{"compound": "amorphous Bi0.38Nb0.35B0.27O1.85", "method": "ML-r2SCAN meta-GGA", "remark": "a learned potential made the glass", "static relative permittivity": 21.3}
{"compound": "amorphous La0.72Ta0.28O1.78", "method": "ML-r2SCAN meta-GGA", "remark": "a learned potential made the glass", "static relative permittivity": 23.8}